# Machine-learning estimates for known or invented materials (not calculations)

Task: estimate the ML-r2SCAN+rVV10 result for a-Si0.82Ge0.18Ox (remark: a learned potential made the glass).
Answer: formation energy -2.74 eV/atom